Rough figures, taken from calculations and perturbed at random

| compound | system | theory | binding energy for S_Si^{2+} + Sn_Si^{0} -> (S_Si–Sn_Si)^{2+} (> 0 is attractive) [eV] |
|---|---|---|---|
| diamond cubic silicon | Sn_Si–S_Si pair | approximate HSE06 hybrid DFT | 0.84 |